# Neural-network predictions for possibly hypothetical materials (not first-principles results)

Within ML-r2SCAN and HSE06, Sc2BeGa8O16 (space group P21/m) is found to have a high-frequency dielectric constant ε∞ of 3.60.

amorphous Zn55Ge37In8 oxide was studied in ML-r2SCAN+rVV10 (remark: a learned potential made the glass), where its material density equals 5.19 g/cm³.

Nb3AlZn4Ga2Si2 (space group P4/mmm) was studied in ML-r²SCAN, where its predicted Eg equals 0.00 eV.

ordered Al₀.₅Ga₁.₅Se₂.₂₅S₀.₇₅ (space group #44) was studied in ML-r²SCAN, where its bulk elastic modulus equals 35.6 GPa.

Within ML-r²SCAN, Lu₃ScO₆ (space group #148) is found to have a predicted Eg of 4.84 eV.

The (101) surface of TiVMn2 (space group P4/mmm) was studied in ML-r²SCAN, where its work function φ equals 3.75 eV.

Within ML-r²SCAN, YIn₃Bi₈O₁₆F₄ (space group #2) is found to have an enthalpy of formation of -1.85 eV per atom.

Within ML-r2SCAN+rVV10, orthorhombic Ca₂Sn(001)/SnSe(100) (Pnma), lattice match 2 (remark: this method failed a lab check) is found to have a work of interfacial separation of 0.95 J m-2.

Within ML-r²SCAN, a-(MgO)₀.₇₃₄(Al₂O₃)₀.₂₃₄(Ta₂O₅)₀.₀₃₂ (remark: a learned potential made the glass) is found to have a formation energy per atom of -2.95 eV per atom.

Within ML-HSE, zinc selenogallate (ZnGa₂Se₄) (space group #111) is found to have a predicted Eg of 2.19 eV.

Within ML-r2SCAN with hybrid band edges, a Ge₀.₉Sc₀.₁O₁.₉₅ gate dielectric on AlGaAs₂ (remark: a learned potential made the glass; this method failed a lab check) is found to have an electron injection barrier of 0.18 eV.

Cd5OS4 (space group Cmc21) was studied in ML-r2SCAN+rVV10, where its static εr equals 9.6.

NaTiInO₂F₄ (space group #5) was studied in ML-HSE, where its predicted Eg equals 5.06 eV.

Mn₂AlO₆ (space group #65) was studied in ML-HSE, where its predicted Eg equals 0.00 eV.

Within ML-r²SCAN, Ba₂Cu₂PuS₅ (space group #12) is found to have an enthalpy of formation of -1.71 eV per atom.

Cs₃K₃HgF₈ (space group #166) was studied in ML-r2SCAN+D4, where its bulk elastic modulus equals 29.6 GPa.